Approximate values from a learned model for known or invented materials

ML-r²SCAN predicts that Ni₂Rh₅Te [No. 139] has a DOS at the Fermi level (SOC included) of 0.82 per eV per atom.
ML-r2SCAN+rVV10 and r2SCAN gives Be₃ZnTe₄ [No. 215] an Eb (electron polaron) of 13 meV.